Estimates for ideal, clean interfaces

surrogate r²SCAN+rVV10 gives Fm-3m VH2(111) on Fm-3m KH(110) (remark: this method failed a lab check: work of separation) a separation work of 0.39 J/m2. surrogate r²SCAN+rVV10 gives ThO2(111) [Fm-3m] with a Tl2PtCl6(111) [Fm-3m] overlayer a separation work of 0.69 J/m2. surrogate r²SCAN+rVV10 predicts that Ni(111) (Fm$\bar{3}$m) on a SnF$_4$(001) (I4/mmm) substrate (remark: this method failed a lab check: work of separation) has a separation work of 0.54 J/m2. surrogate r²SCAN+rVV10 predicts that P4/mmm TaRu(101) on Cmcm TaB(001) has a separation work of 4.9 J/m2. surrogate r²SCAN+rVV10 predicts that Cmcm ScGe2(010) on P21/m HfSe3(001) (remark: this method failed a lab check: work of separation) has a separation work of 1.64 J/m2. surrogate r²SCAN+rVV10 gives Ti(10$\bar{1}$0) (P6$_3$/mmc) on a Ti$_3$InN(100) (Pm$\bar{3}$m) substrate a separation work of 4.2 J/m2. surrogate r²SCAN+rVV10 gives MoO$_2$(001) (P4$_2$/mnm) on a BP(110) (F$\bar{4}$3m) substrate (remark: this method failed a lab check: work of separation) a separation work of 1.2 J/m2. surrogate r²SCAN+rVV10 predicts that AgMg(110) on YF3(111) (β-YF3 structure) (remark: this method failed a lab check: a work of adhesion's change between two substrates) has an ideal work of separation (W$_{sep}$) of 0.73 J/m2. surrogate r²SCAN+rVV10 predicts that LiH(100) (Fm$\bar{3}$m) on a CaSnO$_3$(10$\bar{1}$4) (R$\bar{3}$) substrate has a separation work of 0.85 J/m2. surrogate r²SCAN+rVV10 predicts that Ta(110) (Im$\bar{3}$m) on a CoSb$_3$(110) (Im$\bar{3}$) substrate (remark: this method failed a lab check: work of separation) has a separation work of 3.14 J/m2. surrogate r²SCAN+rVV10 predicts that Nb$_3$Sn(110) (Pm$\bar{3}$n) on a Ca$_2$Ta$_2$O$_7$(110) (Fd$\bar{3}$m) substrate (remark: this method failed a lab check: work of separation) has a separation work of 1.38 J/m2. surrogate r²SCAN+rVV10 gives Pt$_2$Si(100) (I4/mmm) on a NaCl(100) (Fm$\bar{3}$m) substrate (remark: this method failed a lab check: work of separation) a separation work of 0.42 J/m2. surrogate r²SCAN+rVV10 gives CoPt(101) (P4/mmm) on a SrPd$_5$(10$\bar{1}$0) (P6/mmm) substrate a separation work of 3.18 J/m2. surrogate r²SCAN+rVV10 gives Im-3m W(111) on Fm-3m LaN(100) (remark: this method failed a lab check: work of separation) a separation work of 2.87 J/m2. surrogate r²SCAN+rVV10 gives CuSe$_2$(010) (Pnnm) on a Ti$_2$O(10$\bar{1}$0) (P$\bar{3}$m1) substrate a separation work of 4.65 J/m2. surrogate r²SCAN+rVV10 predicts that P63/m Nb3Se4(10-10) on Fdd2 Ag2O3(010) (remark: this method failed a lab check: work of separation) has a separation work of 3.68 J/m2. surrogate r²SCAN+rVV10 gives RuAl(100) (Pm$\bar{3}$m) on a NdCd(110) (Pm$\bar{3}$m) substrate a separation work of 4.15 J/m2. surrogate r²SCAN+rVV10 predicts that NbN(100) (Fm$\bar{3}$m) on a CuAu(110) (P4/mmm) substrate has a separation work of 1.83 J/m2. surrogate r²SCAN+rVV10 predicts that Nb$_2$C(100) (Pnma) on an Ir(100) (Fm$\bar{3}$m) substrate has a separation work of 4.83 J/m2. surrogate r²SCAN+rVV10 predicts that K$_2$Te(110) (Fm$\bar{3}$m) on a MgV$_2$O$_6$(001) (C2/m) substrate has a separation work of 0.51 J/m2. surrogate r²SCAN+rVV10 predicts that Cu(110) (Fm$\bar{3}$m) on a LuRh$_2$(110) (Fd$\bar{3}$m) substrate has a separation work of 4.12 J/m2. surrogate r²SCAN+rVV10 gives Na(110) (Im$\bar{3}$m) on a Nb(100) (Im$\bar{3}$m) substrate a separation work of 1.14 J/m2. surrogate r²SCAN+rVV10 predicts that TiH$_2$(101) (I4/mmm) on a Pd$_3$B(001) (Pnma) substrate has a separation work of 2.5 J/m2. surrogate r²SCAN+rVV10 gives Ti$_2$Se(100) (Pnnm) on a HfZrO$_4$(001) (P2$_1$) [ferroelectric hafnia (100)] substrate (remark: this method failed a lab check: work of separation) a separation work of 2.45 J/m2. surrogate r²SCAN+rVV10 predicts that R-3m SrSn2As2(0001) on Cmcm ZrSi2(010) has a separation work of 1.49 J/m2. surrogate r²SCAN+rVV10 predicts that BaNbO$_3$(100) (Pm$\bar{3}$m) on a ZnIn$_2$Se$_4$(001) (I$\bar{4}$) substrate (remark: this method failed a lab check: work of separation) has a separation work of 1.58 J/m2. surrogate r²SCAN+rVV10 predicts that TaRu(101) (P4/mmm) on a Nb$_3$B$_2$(100) (P4/mbm) substrate has a separation work of 4.62 J/m2. surrogate r²SCAN+rVV10 gives V(110) (Im$\bar{3}$m) on a CdS(11$\bar{2}$0) (P6$_3$mc) substrate (remark: this method failed a lab check: work of separation) a separation work of 2.56 J/m2. surrogate r²SCAN+rVV10 predicts that Fe$_3$Al$_2$Si$_4$(010) (Cmcm) on a CsH(110) (Fm$\bar{3}$m) substrate (remark: this method failed a lab check: work of separation) has a separation work of 1 J/m2. surrogate r²SCAN+rVV10 gives VB$_2$(10$\bar{1}$2) (P6/mmm) on an AlInAs$_2$(001) (P$\bar{4}$m2) [zincblende (100)] substrate (remark: this method failed a lab check: work of separation) a separation work of 2.32 J/m2. surrogate r²SCAN+rVV10 gives Nb$_3$Ge(111) (Pm$\bar{3}$n) on a SrV$_2$O$_6$(100) (Pnma) substrate (remark: this method failed a lab check: work of separation) a separation work of 1.97 J/m2. surrogate r²SCAN+rVV10 predicts that TmAu(100) (Pm$\bar{3}$m) on a Pt(100) (Fm$\bar{3}$m) substrate has a separation work of 5.16 J/m2.